V(S) in MgCo2S4 (magnesium cobalt sulfide) in P-421c (optimal growth conditions for forming the defect) was studied in ML-r2SCAN+rVV10 with HSE06 band edges (remark: further charges may be stable), where its formation energy for E_F in the middle of the band gap equals 2.2 eV.
Within ML-r2SCAN meta-GGA, Li3Mn4FeNi3CuGe4 in P-43m is found to have a G-modulus of 62 GPa.